# Learned estimates of DFT results for known or invented materials (not first-principles results)

Q: What does ML-DFT-r2SCAN give for Li3B4C4 (100) (space group Pm-3m)?
A: The surface energy is 0.8 J/m².